ML-r²SCAN+rVV10 gives AlBr4Cs [Pnma] a me* of 0.38 m_e.